Rough figures, taken from calculations and perturbed at random.

The table lists the approximate r2SCAN+rVV10 with HSE06 band edges n-type SBH for Na(110) on top of Al2O3(0001) (corundum structure) as about 2.41 eV.
The E_mig for 3D diffusion obtained with approximate HSE06 for diffusion of interstitial N in zinc-blende ZnS (singly negative) is 1.44 eV.
With the approximate r²SCAN functional, the upper bound to the energy barrier for migration in three dimensions for V_Al-mediated Sc_Al diffusion in wurtzite aluminum nitride (triply negative) works out to about 2.91 eV.
For reference, the approximate HSE06 E_seg (relative to bulk Si0.75Ge0.25) for nitrogen occupying germanium or silicon sites at the interface of silicon grown on (001)-oriented Si0.75Ge0.25 (1.66×10¹⁴/cm²) (remark: another sort of site lies lower; the alloy is an ordered stand-in; a nearly equal site gives another shift) is about 0.0 eV.
In approximate HSE06, the Eb for Al_Zn⁺ + Li_Zn⁻ ⇌ (Al_Zn–Li_Zn)⁰ (isolated defects minus complex) associated with the (Li_Zn–Al_Zn) defect complex in wurtzite zinc oxide (P6_3mc) (remark: Li_Zn probably holds its hole too weakly here) is about 0.35 eV.
Within approximate r²SCAN, the (1 0 0) in-plane migration barrier for diffusion of interstitial Ar in monoclinic zirconia (net charge 0) comes to 1.88 eV.
The approximate r2SCAN+rVV10 with HSE06 band edges number for the p-type SBH of SiO2(10-10) (P3_221) covered by ScRh3(111) (Pm-3m) (remark: this method failed a lab check: a barrier's change between two metals on one substrate) is 4.2 eV.
For reference, the approximate r²SCAN impurity-vacancy binding energy (positive for attraction) for Zn migration by the vacancy mechanism in W (Im-3m, bcc, on W's site, paired with a vacancy of W) is 0.33 eV.
The approximate PBE0 prediction for the acceptor ionization energy (0/-) of the (Sn_Si–C_O) defect complex in α-quartz silica is about 4.75 eV.
Approximate r²SCAN | the Ru (10-11) GB + P interstitial (site #1) | grain boundary segregation energy per defect | -0.5 eV
We report the approximate HSE06 Eb for neutral pair from neutral constituents (isolated defects minus complex) for Ga on In's site next to Ti on In's site in bixbyite In2O3 (Ia-3) as -0.42 eV.
We consider 1L-α-In2Se3 (tetrahedral In down) in contact with VTe2, for which the approximate r2SCAN+rVV10 unrelaxed work of separation W_sep is 0.26 J m⁻².
What does approximate r2SCAN (Ansatz, relaxing) give for the grain boundary segregation energy per defect of a Σ3(112) grain boundary in Mo with a vacancy at the compressed site (2-fold supercell)? about -0.34 eV.
For B for Si in plane 1 (site 1, with 2 Ge and 2 Si as neighbours) at a contact of amorphous Ti0.50(Si,Ge)0.50 on Si0.5Ge0.5, sample 13, the approximate HSE06 + SOC E_seg relative to the bulk is -0.78 eV.
This section concerns Fm-3m ErAs(100) on F-43m GaP(100) (remark: this method failed a lab check: a barrier's change between two metals on one substrate; 4f levels left out), whose p-type SBH in approximate r2SCAN+rVV10 with HSE06 band edges is 1.2 eV.
